Estimates for ideal, clean interfaces

formula & functional & remark & W$_{sep}$ [J/m2] \\
\hline
WB$_2$(0001) on top of LaMg$_3$(111) & ML-r2SCAN+rVV10 & - & 3.48 \\
Ga(010) on SnO(001) (litharge structure) & ML-r2SCAN+rVV10 & this method failed a lab check: a work of adhesion's change between two substrates & 0.4 \\
Cu(110) on top of BaSnO$_3$(110) & ML-r2SCAN+rVV10 & this method failed a lab check: work of separation & 1.62 \\
MoC(10$\bar{1}$1) on top of FeP$_2$(001) & ML-r2SCAN+rVV10 & this method failed a lab check: work of separation & 3.62 \\
LiI(110) on top of Ba$_2$ZnN$_2$(110) & ML-r2SCAN+rVV10 & - & 0.48 \\
Nb$_5$Si$_3$(100) on top of V$_3$Sn(100) & ML-r2SCAN+rVV10 & - & 4.06 \\
Tb(10$\bar{1}$0) on top of RbI(100) & ML-r2SCAN+rVV10 & this method failed a lab check: work of separation & 0.25 \\
Cmmm Ta5B6(010) on I4/mcm Mo5Si3(101) & ML-r2SCAN+rVV10 & - & 5.47 \\
Pm-3m VTc(100) on Pm-3n Mo3Ge(100) & ML-r2SCAN+rVV10 & - & 5.19 \\
TiSb$_2$(112) on top of TlCl(110) & ML-r2SCAN+rVV10 & this method failed a lab check: work of separation & 0.83 \\
SrNb$_2$O$_6$(010) on top of Ga$_2$Se$_3$(010) & ML-r2SCAN+rVV10 & - & 0.56 \\
BiTi$_8$O$_7$(010) on top of CaSnF$_6$(11$\bar{2}$0) & ML-r2SCAN+rVV10 & this method failed a lab check: work of separation & 1.91 \\